Every entry in this file is a machine-learned estimate of what the listed functional would return, not a calculated or measured result. Some random noise has been added.

As for the interface between indium(101) and Mo-terminated dimolybdenum boride (001) containing B at a coverage of 0.80 ML (remark: not checked against measurements), the impurity-modified work of separation with estimated r²SCAN comes out at about 1.2 J/m^2.
With estimated HSE06, the interstitial binding energy (relative to the existing neutral cluster and a distant neutral interstitial, positive if bound) for the vacancy-centred B4V cluster in germanium after capturing W at an interstitial site is about 5.3 eV.
For Cu on La's site next to interstitial F in rhombohedral LaAlO3 (R-3c), the estimated HSE06 binding energy (positive if they attract) (between neutral defects) is 1.8 eV.
The estimated HSE06 prediction for the complex binding energy for neutral pair from neutral constituents (energy released on pairing) of the complex formed by ruthenium in an interstitial position and chlorine on a lattice site in diamond (C) is 3.6 eV.
The short answer is that the estimated HSE06 binding energy for neutral pair from neutral constituents (isolated defects minus complex) for S on O's site next to interstitial Ti in anatase TiO2 (I41/amd) is 0.0 eV.
Note that the estimated r²SCAN+rVV10 interfacial work of separation (both surfaces relaxed, impurity retained by the one that binds it more strongly) for the antimony(0001)/gallium nitride (11-20) interface with 1.2e15 atoms/cm² of O (remark: this method failed its lab check) is about 0.37 J/m^2.
Note that the estimated HSE06 binding energy (positive if they attract) (between neutral defects) for the Zn$_{\mathrm{Ce}}$–Pt$_{\mathrm{i}}$ center in ceria (CeO$_{2}$) (Fm$\bar{3}$m) is 5.7 eV.
Within the estimated HSE06 approximation, the binding energy (positive if they attract) (between neutral defects) for a defect pair of interstitial Ni and Ni on a lattice site (Ni$_{\mathrm{i}}$–Ni$_{\mathrm{C}}$) in diamond (C) takes the value 5.2 eV.
